Q: What does ML-r2SCAN+U and HSE06 give for Sc2Ti6ZnBi3O23 (P-1)?
A: The total infrared intensity is 40027 km/mol.